# Surrogate-model predictions for real and hypothetical materials (not first-principles results)

| Formula | Functional | Barrier height Φ_Bn [eV] |
|---|---|---|
| MgF2(100) covered by Bi(0001) | ML-r2SCAN+rVV10 with HSE06 band edges | 2.29 |